Learned estimates of DFT results for materials that may not exist

ML-r2SCAN, quasi-harmonic to first order run on TlRaO₃ [#140] finished: r2SCAN-calculated average linear thermal expansivity at T = 300 K = 19.3 10⁻⁶/K
ML-PBEsol run on Ta₇WPt₁₆ [#152], (011̄6) slab finished: E_surf = 2.41 J/m²
ML-TASK run on Li4NpInSiSe4S4 [C2/c] finished: predicted energy band gap = 1.13 eV
ML-r2SCAN run on ErMgPd [#189], (101̄0) slab finished: electron work function = 3.23 eV
an ML model of a dielectric-dependent hybrid + SOC run on Y₀.₅Bi₀.₅Al₀.₇₅Sc₀.₂₅O₃/AgTaO₃ heterojunction on a (001) SrTiO₃ substrate (remark: this method failed a lab check) finished: valence band offset ΔEv (positive if lower in the second layer) = 0.21 eV
ML-HSE06 + SOC run on AlAs₀.₅P₀.₅/In₀.₃₇₅Al₀.₃₁₂₅Ga₀.₃₁₂₅P heterojunction on a (001) GaAs substrate (remark: this method failed a lab check) finished: valence band offset ΔEv (positive if lower in the second layer) = -0.10 eV
an ML model of a dielectric-dependent hybrid + SOC run on Ba0.5Sr0.5Hf0.5Sn0.5O3/KTaO3 on LaInO3(001) (remark: this method failed a lab check) finished: valence band offset ΔEv (positive if lower in the second layer) = -0.52 eV
ML-r2SCAN+rVV10 with HSE06 band edges run on F4̄3m CdTe (110) with a R3̄m TlSbTe₂ (112̄0) overlayer finished: valence band offset ΔEv (positive if lower in the substrate) = 0.60 eV
ML-r2SCAN+rVV10 run on RbCd₄Ga₅S₁₂ [#1] finished: bulk modulus = 38.7 GPa
ML-r2SCAN+rVV10 run on Ca (111) on top of HfN (001) (remark: this method failed a lab check) finished: work of separation = 1.48 J/m²
an ML model of a dielectric-dependent hybrid + SOC run on BiAlO3/KTa0.75Nb0.25O3 on SrTiO3(001) (remark: this method failed a lab check) finished: valence band offset ΔEv (positive if lower in the second layer) = 0.71 eV
ML-r2SCAN+rVV10 run on C2/m CuAl(11-2) on Pn-3m Cu2O(110) (remark: this method failed a lab check) finished: work of separation = 2.64 J/m²
ML-HSE06 run on amorphous La70Si30 oxide (remark: a learned potential made the glass) finished: predicted E_gap (incl. tail states) = 5.32 eV
ML-r2SCAN+rVV10 run on Fddd Sc₂S₃ (001) on a Fm3̄m TiC (100) substrate, coincidence cell 2 (remark: this method failed a lab check) finished: work of separation = 0.81 J/m²
ML-HSE06 run on Sr₄O(VO₄)₂ [#14], oxygen self-interstitial (remark: further charges may be stable) finished: (+/0) level relative to the valence band maximum = 0.93 eV
ML-r2SCAN with HSE06's shift run on amorphous bismuth boron oxynitride (B/(Bi+B) = 0.19, N/(N+O) = 0.22) (remark: a learned potential made the glass; this method failed a lab check) finished: predicted optical gap E_opt from Tauc extrapolation = 2.62 eV
ML-r2SCAN run on Mg₉Sc₁₁Nb₄Zn₆Ni₂ [#25] finished: predicted energy band gap = 0.00 eV
ML-r2SCAN with HSE06 band edges run on GeO2 [C2/c], interstitial Li (remark: further charges may be stable) finished: (+/0) level relative to the valence band maximum = 4.84 eV
ML-r2SCAN+D3 run on a-Ge₀.₀₉Si₀.₅₂Se₀.₀₆S₀.₃₃ (remark: a learned potential made the glass) finished: formation energy per atom = -0.30 eV atom⁻¹
ML-r2SCAN run on Ca₇ZnIn₁₆O₃₂ [#21], (201) slab finished: VBM depth below vacuum = 5.49 eV
ML-r2SCAN run on Pd₂SnAs [#59] finished: intraband plasma frequency = 5.63 eV
ML-r2SCAN run on Ag₂MgSiAs₄ [#121] finished: r2SCAN-calculated ε_inf = 14.1
ML-r2SCAN run on crystalline Ti₃TaC₄ on ZrO₂, interfacial oxygen 7 nm⁻² (remark: a learned potential made the glass; this method failed a lab check) finished: effective workfunction Φ_eff = 3.70 eV
ML-r2SCAN run on LaMn₂GeSb [#129], (112) slab finished: E_surf = 0.89 J/m²
ML-r2SCAN run on Hf₃GaSi₉Os₁₂ [#58], (121) slab finished: E_surf = 2.33 J/m²
ML-r2SCAN and PBEsol+U run on Gd₅Y₃O₁₂ [#81] finished: high-frequency dielectric constant = 4.26
ML-r2SCAN run on cubic double perovskite Rb₂NaBiF₆ finished: mh* = 4.2 m0
ML-r2SCAN with HSE06 band edges run on WSi2 on Ge(111) (remark: this method failed a lab check) finished: n-type Schottky barrier = 0.69 eV
ML-r2SCAN+rVV10 run on Cd₃W(H₂PO₃)₈·4H₂O [#1] finished: bulk modulus = 33.8 GPa
ML-r2SCAN+rVV10 run on Ca₉Gd₃As₃Pb₂Se₁₁ [#160] finished: bulk modulus = 57 GPa
ML-HSE06 run on Li₆CaBr₈ [#225] finished: predicted energy band gap = 6.16 eV
ML-r2SCAN+U run on BaV(BO₃)₂ [#148] finished: heat of formation = -2.83 eV atom⁻¹